Estimated by a model fitted to DFT

Calculations on P-31m Ta2N(0001) on Im-3m Nb(111) with ML-estimated r2SCAN+rVV10 yield an ideal work of separation (W$_{sep}$) of 4.5 J m-2.
Calculations on I4/mmm In(001) on P63/mmc InGaO3(10-12) with ML-estimated r2SCAN+rVV10 (remark: this method failed a lab check: work of separation) yield an ideal work of separation (W$_{sep}$) of 1.2 J m-2.